amorphous 79.6ZrO$_2$·7.5B$_2$O$_3$·12.9MgO; ML-r2SCAN+rVV10 (remark: a learned potential made the glass); avg. CN of cations 6.0
amorphous Al70Hf30 oxide; ML-r2SCAN+rVV10 (remark: a learned potential made the glass); avg. CN of cations 5.2
amorphous Ti37Si35B14Ge14 oxide; ML-r2SCAN+rVV10 (remark: a learned potential made the glass); avg. CN of cations 4.2
a-YO$_{0.766}$N$_{0.49}$; ML-r2SCAN+rVV10 (remark: a learned potential made the glass); avg. CN of cations 5.4
amorphous 34.1Ga$_2$O$_3$·55.1PbO·10.9Ta$_2$O$_5$; ML-r2SCAN+rVV10 (remark: a learned potential made the glass); avg. CN of cations 4.7
amorphous Si50W50 oxide; ML-r2SCAN+rVV10 (remark: a learned potential made the glass); avg. CN of cations 4.5
amorphous 56.2In$_2$O$_3$·35.9ZnO·7.8GeO$_2$; ML-r2SCAN+rVV10 (remark: a learned potential made the glass); avg. CN of cations 5.3
amorphous 56.2Y$_2$O$_3$·43.8HfO$_2$; ML-r2SCAN+rVV10 (remark: a learned potential made the glass); avg. CN of cations 6.3
amorphous Y86Sr14 oxynitride with 48% N; ML-r2SCAN+rVV10 (remark: a learned potential made the glass); avg. CN of cations 5.2
amorphous 69SiO$_2$·31TiO$_2$; ML-r2SCAN+rVV10 (remark: a learned potential made the glass); avg. CN of cations 4.2
amorphous Hf40La40Nb20 oxide; ML-r2SCAN+rVV10 (remark: a learned potential made the glass); avg. CN of cations 6.6
amorphous In47Si31Zr14Hf8 oxide; ML-r2SCAN+rVV10 (remark: a learned potential made the glass); avg. CN of cations 5.3
amorphous 55Al$_2$O$_3$·45Bi$_2$O$_3$; ML-r2SCAN+rVV10 (remark: a learned potential made the glass); avg. CN of cations 4.7
amorphous 50SiO$_2$·19Ga$_2$O$_3$·31ZnO; ML-r2SCAN+rVV10 (remark: a learned potential made the glass); avg. CN of cations 4.2
amorphous La70Si27Ta3 oxide; ML-r2SCAN+rVV10 (remark: a learned potential made the glass); avg. CN of cations 6.2
amorphous 50.4Al$_2$O$_3$·45.1TiO$_2$·4.5BaO; ML-r2SCAN+rVV10 (remark: a learned potential made the glass); avg. CN of cations 5.1